Machine-learning estimates for possibly hypothetical materials

cubic BaSe(100)/cubic Si(100) interface by ML-r2SCAN+rVV10 (remark: this method failed a lab check) → W_sep 0.78 J m⁻²
Co-Ni-Fe-B glass (28 at.% Ni, 22 at.% Fe and 20 at.% B, balance Co) by ML-r²SCAN (remark: a learned potential made the glass; the modulus is about 15% above a fully relaxed glass's) → Young's modulus (Y) 159 GPa
PtMg6 (space group R-3), (0001) face by an ML model of the study of adsorption in HSE06 (starting from r2SCAN's structures) → E_ads of CO (HSE06) -0.63 eV
AlN(0001)/RhO2 interface by ML-r²SCAN → energy per unit interface area -4.75 J m⁻²